Predictions of a model fitted to DFT for real and hypothetical materials (not simulated directly).

ML-DFT-r2SCAN gives Al4ZnP4Po [P3m1, No. 156] an estimated min. direct gap of 1.35 eV.